Machine-learning estimates for possibly hypothetical materials (not simulated directly):

[ML-r2SCAN, from the Fermi surface] Sc9Al9RuRh2 (Fmmm): mean plasma frequency = 2.38 eV
[ML-HSE06] SrMg6MnO8 (P4/mmm): predicted band gap = 2.87 eV
[ML-r2SCAN] rhombohedral Y3B2C2 (R-3m): resistivity at 300 K = 33.3 μΩ cm
[ML-HSE06 with spin–orbit coupling] interface of In0.5Ga0.5As0.875Sb0.125 with In0.625Ga0.375As0.5P0.5 grown on InP(001) (remark: this method failed a lab check): hole barrier from the first layer into the second = 0.33 eV
[ML-LDA] orthorhombic aluminum zinc phosphide (AlZn4P2) (Pnnm): shear modulus = 39.1 GPa
[ML-r2SCAN] Al(N) alloy at 800 K: free energy of segregation to grain boundaries = -0.32 eV
[ML-r2SCAN+rVV10] monoclinic lithium actinium yttrium hydride (Li2Ac3Y9H6) (C2/m): bulk modulus = 38.0 GPa
[ML-PBEsol] trigonal SrTiTc intermetallic (P3m1), (11-20) slab: work function = 3.04 eV
[ML-r2SCAN] rhombohedral magnesium indium tin oxide (MgIn2SnO6) (R3): bulk modulus = 166 GPa
[ML-r2SCAN with HSE06 band edges] cubic AlIn9Ga2Sb4P8 (P-43m), Pr-on-In substitution, under the most favorable growth conditions for the defect (remark: further charges may be stable): formation energy with Fermi level in mid gap = 1.92 eV
[ML-r2SCAN] tetragonal LaFeBC (P4/nmm): mean linear thermal expansion at 300 K = 8.8 ppm/K
[ML-r2SCAN+rVV10] Cu(111)/anti-rutile-structured Ti2N(111) interface (remark: this method failed a lab check): work of separation = 2.79 J/m²